LaYMgO4 in P-3m1
functional: ML-r2SCAN
electron density of states mass: 1.2 m_e